# Surrogate-model predictions (not simulated directly)

[ML-r²SCAN] 52TiO2·29HfO2·19SiO2 glass (remark: a learned potential made the glass): ε(0) = 17.9
[ML-r²SCAN+U] Ba3Mn2SnO9 in R-3m, No. 166: bulk modulus K = 136 GPa
[ML-GGA-PBEsol] LaY4Pd5 in P4/mmm, No. 123: bulk modulus K = 95 GPa
[ML-r²SCAN+rVV10] Al11Ag10Se17S62 glass (remark: a learned potential made the glass): formation energy per atom = -0.15 eV per atom
[ML-r²SCAN+rVV10] TaI bilayer (remark: this method failed a lab check): interlayer separation energy = 0.307 J/m^2
[ML-r²SCAN] Zn2HfSn in P6_3/mmc, No. 194: estimated Eg = 0.00 eV
[ML-r²SCAN] RaLa2O4 in Pnma, No. 62: average lattice thermal conductivity κL at room temperature without isotope scattering (Boltzmann transport equation, r2SCAN) = 2.11 W/(m K)
[ML-HSE06] IrAsSe4 in P21/c: estimated Eg = 0.80 eV
[ML-r²SCAN] Ti2RuRh9 in P4/mmm, No. 123: intraband plasma frequency = 4.97 eV
[ML-r²SCAN+rVV10] AgAu5Se3 in Imma: bulk modulus K = 51.4 GPa
[ML-r²SCAN] CaHfSiO5 in Cm, No. 8: electron effective mass m* = 0.84 m0
[ML-r²SCAN+rVV10] La5P3C2S15 in P2_1/c, No. 14, V_S^0, S-rich limit: formation energy E_f = 1.57 eV